Estimates, from a fitted model

Columns: ML-estimated compression modulus [GPa]; ML-estimated Debye temperature [K]; ML-estimated volume per atom [Å^3]; ML-estimated room-temperature thermal conductivity [W/(cm K)]; ML-estimated isotropic shear modulus [GPa]
FeCuAsO5 = 90 420 11.7 0.0431 43.9
Cr2CoC = 240 570 9.8 0.097 112
La3N2 = 78 250 22 0.118 34.2
LiCo0.54Mn1.46O4 = 118 520 9.8 0.0323 58
NdCa0.47Sc0.53O3 = 146 470 13.6 0.0236 74
SmNi2B2 = 149 410 12.5 0.203 73
Ir21B6Sb2 = 296 270 13.2 0.115 106
Cd0.98Gd0.02O = 147 340 13.1 0.059 47.0
Te0.99Ti0.01O2 = 48.1 240 14.8 0.0221 20.9
SrReH9 = 26.5 320 9.7 0.0223 17.9
AgBiCl4 (space group No. 227) = 33.0 140 26 0.00337 8.5
La0.8Dy0.2Ru4Sb12 = 98 270 24 0.0209 53
TaNi = 210 290 14.3 0.248 76
K2WP2Ni2O10 = 68 400 13.2 0.0266 37.1
CaSO3 = 57 410 13.4 0.0252 29.0
Fe2.76Si0.24O4 = 186 530 10.3 0.054 60